monoclinic V2BiSbO8 (C2)
functional: ML-r2SCAN+rVV10
lattice contribution to the thermal conductivity at 300 K (directional average, single isotope per element, r2SCAN + BTE): 1.37 W/(m·K)

tetragonal ordered Ge0.5Sn0.5S2 (I-4), at 300 K
functional: ML-r²SCAN
lattice thermal conductivity κ_pure of isotopically pure material: 4.1 W/(m·K)

triclinic CoIn4Y2Se4S4 (P1), at 300 K
functional: ML-r2SCAN+rVV10
lattice thermal conductivity κ_pure of isotopically pure material: 1.26 W/(m·K)

monoclinic GaInZn2Sb2Te2 (Cc), at 300 K
functional: ML-r2SCAN+rVV10
lattice thermal conductivity κ_pure of isotopically pure material: 8.7 W/(m·K)

monoclinic HfPdBa2O6 (P21/c), at 300 K
functional: ML-r²SCAN
lattice thermal conductivity κ_pure of isotopically pure material: 3.9 W/(m·K)

orthorhombic MnAg2GeSe4 (Pmn21), at 300 K
functional: ML-r2SCAN+rVV10
lattice thermal conductivity κ_pure of isotopically pure material: 0.57 W/(m·K)

monoclinic W2Co2Zr5SrO19 (P21/c)
functional: ML-r²SCAN
lattice contribution to the thermal conductivity at 300 K (directional average, single isotope per element, r2SCAN + BTE): 2.53 W/(m·K)

tetragonal ordered BeSe0.2S0.8 (I-4m2), temperature: 300
functional: ML-r²SCAN
lattice contribution to the thermal conductivity at 300 K (directional average, single isotope per element, r2SCAN + BTE): 86 W/(m·K)

triclinic Ag2BaGeSe2S2 (P1), at 300 K
functional: ML-r2SCAN+rVV10
lattice thermal conductivity κ_pure of isotopically pure material: 0.66 W/(m·K)

monoclinic Sn10CaSe7S2 (Cc), temperature: 300
functional: ML-r2SCAN+rVV10
lattice contribution to the thermal conductivity at 300 K (directional average, single isotope per element, r2SCAN + BTE): 0.74 W/(m·K)

monoclinic MoFe2Zn2V3P2O16 (C2), at 300 K
functional: ML-r2SCAN+U
lattice thermal conductivity κ_pure of isotopically pure material: 3.10 W/(m·K)

spinel Sc2CdSe4, at 300 K
functional: ML-r2SCAN+rVV10
lattice thermal conductivity κ_pure of isotopically pure material: 4.7 W/(m·K)

NbVO5 (P4/n), at 300 K
functional: ML-r²SCAN
lattice thermal conductivity κ_pure of isotopically pure material: 5.6 W/(m·K)

KBa3Hf2Ag3Se9 (I4/mmm), temperature: 300
functional: ML-r2SCAN+rVV10
lattice contribution to the thermal conductivity at 300 K (directional average, single isotope per element, r2SCAN + BTE): 0.63 W/(m·K)

tetragonal MnMg4Te4Se (I-4), at 300 K
functional: ML-r2SCAN+rVV10
lattice thermal conductivity κ_pure of isotopically pure material: 8.6 W/(m·K)

rhombohedral GdB3O6 (R3), at 300 K
functional: ML-r2SCAN+U
lattice thermal conductivity κ_pure of isotopically pure material: 9.7 W/(m·K)

trigonal Gd2O2S (P-3m1), at 300 K
functional: ML-r²SCAN
lattice thermal conductivity κ_pure of isotopically pure material: 14.8 W/(m·K)

rhombohedral Ni7ZrY6O18 (R-3), at 300 K
functional: ML-r²SCAN
lattice thermal conductivity κ_pure of isotopically pure material: 3.3 W/(m·K)

rhombohedral Si7Sn5Ge9 (R-3m)
functional: ML-r²SCAN
lattice contribution to the thermal conductivity at 300 K (directional average, single isotope per element, r2SCAN + BTE): 18.6 W/(m·K)

Sn3As4 (Pnma), temperature: 300
functional: ML-r²SCAN
lattice contribution to the thermal conductivity at 300 K (directional average, single isotope per element, r2SCAN + BTE): 6.3 W/(m·K)

tetragonal CaThAs2O8 (I-4), at 300 K
functional: ML-r²SCAN
lattice thermal conductivity κ_pure of isotopically pure material: 5.0 W/(m·K)

triclinic MoEuO4Cl (P-1), at 300 K
functional: ML-r²SCAN
lattice thermal conductivity κ_pure of isotopically pure material: 1.81 W/(m·K)

GaAg9Te2Se4 (Cm), at 300 K
functional: ML-r2SCAN+rVV10
lattice thermal conductivity κ_pure of isotopically pure material: 0.265 W/(m·K)

monoclinic SnAl2CdN4 (P21), temperature: 300
functional: ML-r2SCAN+rVV10
lattice contribution to the thermal conductivity at 300 K (directional average, single isotope per element, r2SCAN + BTE): 37 W/(m·K)